| formula | method | remark | electron injection barrier [eV] |
|---|---|---|---|
| 1L MoSi2N4 in contact with bismuth(01-12) | ML-r²SCAN+rVV10 with HSE06 band edges | this method failed a lab check | 0.38 |
| monolayer BiOCl on VSe2 | ML-r²SCAN+rVV10 with HSE06 band edges | this method failed a lab check | 0.55 |
| 1L tungsten diselenide in contact with hafnium nitride (100) | ML-r²SCAN+rVV10 with HSE06 band edges | this method failed a lab check | 0.42 |
| monolayer antimonene on Sc(0001) | ML-r²SCAN+rVV10 with HSE06 band edges | this method failed a lab check | 1.05 |
| 1L bismuth oxyiodide in contact with titanium disulfide | ML-r²SCAN+rVV10 with HSE06 band edges | this method failed a lab check | 1.06 |
| monolayer MoSi2N4 on Td-MoTe2 | ML-r²SCAN+rVV10 with HSE06 band edges | this method failed a lab check | 1.03 |
| 1L arsenene in contact with niobium nitride (100) | ML-r²SCAN+rVV10 with HSE06 band edges | this method failed a lab check | 0.34 |
| 1L tin disulfide in contact with ruthenium(11-20) | ML-r²SCAN+rVV10 with HSE06 band edges | this method failed a lab check | 0.73 |
| 1L hafnium disulfide in contact with gold(111) | ML-r²SCAN+rVV10 with HSE06 band edges | this method failed a lab check | 0.31 |
| monolayer PtSe2 on TiN(100) | ML-r²SCAN+rVV10 with HSE06 band edges | this method failed a lab check | 0.49 |
| monolayer GaTe on Pd(111) | ML-r²SCAN+rVV10 with HSE06 band edges | this method failed a lab check | 0.97 |
| 1L molybdenum diselenide in contact with nickel monoaluminide (110) | ML-r²SCAN+rVV10 with HSE06 band edges | this method failed a lab check | 0.68 |